Estimated by a model fitted to DFT

surrogate r²SCAN+rVV10 gives Pb (111) [Fm-3m] on a LaPb<sub>3</sub> (111) [Pm-3m] substrate a work of separation of 1.14 J/m².
surrogate r²SCAN+rVV10 gives Ti<sub>5</sub>Si<sub>4</sub> (100) [P4<sub>1</sub>2<sub>1</sub>2] on a Ca (111) [Fm-3m] substrate a work of separation of 2.05 J/m².
surrogate r²SCAN+rVV10 predicts that P42/mnm GeO2(100) on P42/mnm TiO2(110) has a work of separation of 0.39 J/m².
surrogate r²SCAN+rVV10 gives Si<sub>2</sub>N<sub>2</sub>O (100) [Cmc2<sub>1</sub>] on a ScAl<sub>3</sub>N<sub>4</sub> (010) [Cm] [wurtzite (11-20)] substrate a work of separation of 3.23 J/m².
surrogate r²SCAN+rVV10 gives Pt (100) [Fm-3m] on a SrNbO<sub>3</sub> (101) [Pnma] substrate a work of separation of 3.27 J/m².
surrogate r²SCAN+rVV10 predicts that Ru (10-11) [P6<sub>3</sub>/mmc] on a GaSb (110) [F-43m] substrate (remark: this method failed a lab check: work of separation) has a work of separation of 2.78 J/m².
surrogate r²SCAN+rVV10 predicts that the Ni (111)/NbB (111) interface (remark: this method has passed no lab check, and failed one on pairs that react) has a work of separation of 4.63 J/m².
surrogate r²SCAN+rVV10 predicts that ZrGe<sub>2</sub> (001) [Cmcm] on an OsAs<sub>2</sub> (010) [Pnnm] substrate (remark: this method failed a lab check: work of separation) has a work of separation of 1.93 J/m².
surrogate r²SCAN+rVV10 gives CuAu(101) on Ta2C(0001) (anti-CdI2 structure) (remark: this method has passed no lab check, and failed one on pairs that react) a work of separation of 4.09 J/m².
surrogate r²SCAN+rVV10 predicts that Ta<sub>2</sub>Ni (110) [I4/mcm] on a CoSi (100) [P2<sub>1</sub>3] substrate has a work of separation of 5.09 J/m².
surrogate r²SCAN+rVV10 predicts that Cmcm SnSe(010) on P6222 CrSi2(10-10) has a work of separation of 1.61 J/m².
surrogate r²SCAN+rVV10 predicts that the CuAu (101)/AlN (10−10) interface (remark: this method failed its lab check) has a work of separation of 1.93 J/m².
surrogate r²SCAN+rVV10 predicts that ZrC (100) [Fm-3m] on a ScTaO<sub>4</sub> (11-1) [P2/c] substrate (remark: this method failed a lab check: work of separation) has a work of separation of 1.45 J/m².
surrogate r²SCAN+rVV10 predicts that Immm Ti3B4(001) on P6/mmm TaB2(0001) has a work of separation of 4.26 J/m².
surrogate r²SCAN+rVV10 gives I4/mmm MoSi2(101) on Fm-3m YSe(100) a work of separation of 2.16 J/m².
surrogate r²SCAN+rVV10 predicts that SrPd<sub>2</sub> (111) [Fd-3m] on an Ir (111) [Fm-3m] substrate has a work of separation of 3.01 J/m².
surrogate r²SCAN+rVV10 predicts that LaPt<sub>2</sub> (110) [Fd-3m] on a Ho<sub>2</sub>O<sub>3</sub> (110) [Ia-3] substrate (remark: this method failed a lab check: work of separation) has a work of separation of 1.83 J/m².
surrogate r²SCAN+rVV10 predicts that CoPt (100) [P4/mmm] on an AuSn (0001) [P6<sub>3</sub>/mmc] substrate has a work of separation of 3.19 J/m².
surrogate r²SCAN+rVV10 gives I4/m Zr5Te4(110) on Cmmm BiTi8O7(010) a work of separation of 1.09 J/m².
surrogate r²SCAN+rVV10 gives NbRh<sub>3</sub> (110) [Pm-3m] on an YSi (111) [Cmcm] substrate a work of separation of 3.93 J/m².
surrogate r²SCAN+rVV10 predicts that MoTe<sub>2</sub> (0001) [P6<sub>3</sub>/mmc] on a Mg<sub>2</sub>SiO<sub>4</sub> (100) [Pnma] substrate has a work of separation of 0.42 J/m².
surrogate r²SCAN+rVV10 gives I4/mmm Pt2Si(100) on Ibam Ti6Ge5(011) a work of separation of 3.45 J/m².
surrogate r²SCAN+rVV10 gives TaS<sub>2</sub> (0001) [P6<sub>3</sub>/mmc] on a NbO (100) [Pm-3m] substrate a work of separation of 2.66 J/m².
surrogate r²SCAN+rVV10 predicts that TaB (010) [Cmcm] on a GaAs (110) [F-43m] substrate (remark: this method failed a lab check: work of separation) has a work of separation of 3.1 J/m².
surrogate r²SCAN+rVV10 gives the Cd (0001)/CaZrO<sub>3</sub> (001) interface (remark: this method failed a lab check: a work of adhesion's change between two substrates) a work of separation of 0.56 J/m².
surrogate r²SCAN+rVV10 gives Hf (10-10) [P6<sub>3</sub>/mmc] on a Ga<sub>2</sub>O<sub>3</sub> (10-11) [R-3c] substrate (remark: this method failed a lab check: work of separation) a work of separation of 3.98 J/m².
surrogate r²SCAN+rVV10 gives TiSi<sub>2</sub> (010) [Cmcm] on a Cu<sub>3</sub>TaS<sub>4</sub> (100) [P-43m] substrate (remark: this method failed a lab check: work of separation) a work of separation of 1.51 J/m².
surrogate r²SCAN+rVV10 gives TiN (100) [Fm-3m] on a PdSi (111) [Pnma] substrate a work of separation of 1.44 J/m².
surrogate r²SCAN+rVV10 predicts that Cmc21 HfGeTe4(010) on Pnma CaZrO3(100) has a work of separation of 0.4 J/m².
surrogate r²SCAN+rVV10 predicts that ScAl<sub>3</sub> (110) [Pm-3m] on a Ni<sub>3</sub>Se<sub>2</sub> (10-11) [R32] substrate has a work of separation of 2.23 J/m².
surrogate r²SCAN+rVV10 predicts that P4/mmm TiAl(110) on P63/mmc Co(0001) has a work of separation of 4.1 J/m².
surrogate r²SCAN+rVV10 gives LaSb (100) [Fm-3m] on a Nb<sub>3</sub>Se<sub>4</sub> (10-10) [P6<sub>3</sub>/m] substrate a work of separation of 1.05 J/m².